{"compound": "CaCoOsO6", "space_group": "P312", "method": "ML-r²SCAN+U", "conduction-band effective mass [m_e]": 3.7}
{"compound": "CsYCoSe3", "space_group": "#63", "method": "ML-r²SCAN+rVV10", "conduction-band effective mass [m_e]": 3.3}
{"compound": "Ge9Sb4Cl3F29", "space_group": "#59", "method": "ML-r²SCAN+rVV10", "conduction-band effective mass [m_e]": 2.08}
{"compound": "BiH3", "space_group": "#19", "method": "ML-r²SCAN", "conduction-band effective mass [m_e]": 0.43}
{"compound": "Na4TeO5", "space_group": "#5", "method": "ML-r²SCAN", "conduction-band effective mass [m_e]": 0.49}
{"compound": "CsAsCl4", "space_group": "#4", "method": "ML-r²SCAN", "conduction-band effective mass [m_e]": 1.96}
{"compound": "RaIn2Te4", "space_group": "I422", "method": "ML-r²SCAN+rVV10", "conduction-band effective mass [m_e]": 0.273}
{"compound": "C6H5BF2O2", "space_group": "P21/c", "method": "ML-r²SCAN+rVV10", "conduction-band effective mass [m_e]": 4.4}
{"compound": "K2CeMgSe4", "space_group": "P2/m", "method": "ML-r²SCAN+rVV10", "conduction-band effective mass [m_e]": 37}
{"compound": "Nd4TaNbO10F2", "space_group": "#2", "method": "ML-r²SCAN", "conduction-band effective mass [m_e]": 4.9}
{"compound": "MgInGaPbI6", "space_group": "#160", "method": "ML-r²SCAN+rVV10", "conduction-band effective mass [m_e]": 0.54}
{"compound": "La3FeBTe7", "space_group": "#173", "method": "ML-r²SCAN", "conduction-band effective mass [m_e]": 3.1}
{"compound": "LiAgSe", "space_group": "#31", "method": "ML-r²SCAN", "conduction-band effective mass [m_e]": 0.215}
{"compound": "Ba2SeF2", "space_group": "#139", "method": "ML-r²SCAN", "conduction-band effective mass [m_e]": 0.71}
{"compound": "TlMgPdCl6", "space_group": "C2/c", "method": "ML-r²SCAN+U+rVV10", "conduction-band effective mass [m_e]": 4.0}
{"compound": "Na4ThMo4O16", "space_group": "Pnn2", "method": "ML-r²SCAN", "conduction-band effective mass [m_e]": 7.7}
{"compound": "Li4LaMgSb3", "space_group": "#160", "method": "ML-HSE06 with spin-orbit coupling where it matters, over all directions", "conduction-band effective mass [m_e]": 0.42}
{"compound": "C4H6DyFO6", "space_group": "P212121", "method": "ML-r²SCAN+rVV10", "conduction-band effective mass [m_e]": 6.0}
{"compound": "rubidium hexachloroplatinate (Rb2PtCl6)", "space_group": "#164", "method": "ML-r²SCAN+rVV10", "conduction-band effective mass [m_e]": 1.05}
{"compound": "CuMn6O12", "space_group": "C2/m", "method": "ML-r²SCAN+U", "conduction-band effective mass [m_e]": 2.9}
{"compound": "KMn2H2Si3BO11", "space_group": "#2", "method": "ML-r²SCAN+U", "conduction-band effective mass [m_e]": 0.51}
{"compound": "AcSF", "space_group": "P1", "method": "ML-r²SCAN", "conduction-band effective mass [m_e]": 0.65}
{"compound": "Rb2PbPuBr8", "space_group": "#2", "method": "ML-r²SCAN+rVV10", "conduction-band effective mass [m_e]": 20.4}
{"compound": "LuInS2", "space_group": "#160", "method": "ML-r²SCAN+rVV10", "conduction-band effective mass [m_e]": 0.56}